Machine-learning estimates, not calculations

{"compound": "monoclinic InGaZnO4", "space_group": "P2/m, monoclinic", "system": "Ba_Ga–Sn_In, ordered alloy phase", "method": "estimated HSE06", "remark": "shallow levels aren't counted", "transition level above valence band (+2/+1) [eV]": 0.52}
{"compound": "corundum (Al2O3)", "system": "Cl_O–F_i", "method": "estimated HSE06", "remark": "shallow levels aren't counted", "transition level above valence band (+2/+1) [eV]": 0.59}
{"compound": "ZnO", "system": "Ga_O–H_i", "method": "surrogate HSE06", "remark": "shallow levels aren't counted", "transition level above valence band (+4/+2) [eV]": 0.44}
{"compound": "rutile SnO2", "space_group": "P42/mnm", "system": "Na on Sn's site next to Sr on Sn's site", "method": "ML-estimated HSE06", "remark": "shallow levels aren't counted", "transition level above valence band (-2/-3) [eV]": 1.93}